rhombohedral IrSbZn2 (R-3m, No. 166) by ML-r²SCAN+rVV10 => crystal density 10.3 g/cm³
Zr3AgC2 (P63/mmc) by ML-r2SCAN meta-GGA => volume 16.0 Å3/atom
AlMg$_5$Pd$_6$ (Immm) by ML-r2SCAN meta-GGA => ε$_2$^inter(1.5 eV) 4.38
SrKZrIr2 (I-4m2) by ML-r2SCAN meta-GGA => ρλ along the worst axis 30.7 ×10⁻¹⁶ Ω m²
ordered ZnTe$_{0.8}$Se$_{0.2}$ (Imm2) by ML-r²SCAN+rVV10 => electron density-of-states effective mass 0.135 m_0
GaPRu$_2$ (P4/mmm) by ML-r2SCAN meta-GGA => d ln M/d ln V 3.53
AlNaP$_2$Se$_6$ (I422) by ML-HSE06+D3 => volume 24.9 Å3/atom
CuZn(110) coating on O-terminated PtCoO$_2$(01$\bar{1}$1) by ML-r²SCAN+rVV10 (remark: this method failed a lab check) => equilibrium wetting angle θ$_{eq}$ 69 deg
LuPr$_2$Te$_{10}$Zr$_4$ (Cmcm) by ML-r2SCAN meta-GGA => density of states at the Fermi level 0.412 per eV per atom
Co$_2$H$_{12}$Ra$_3$ (P$\bar{3}$m1) by ML-r²SCAN shifted to the HSE06 gap => n$_∞$ 1.91
Cs3Cu4Si2Sn2 (P-4m2) by ML-r2SCAN meta-GGA => crystal density 4.86 g/cm³
HfS$_6$Sn (Pm), at 300 K by ML-r²SCAN+rVV10 => median heat-carrier speed 2.14 km s⁻¹